# Learned estimates of DFT results for possibly hypothetical materials

With ML-r2SCAN, we obtain for NbZnDyCaTe6 (Pc) an isotopically pure average lattice thermal conductivity at 300 K (r2SCAN, BTE) of 0.8 W m⁻¹ K⁻¹.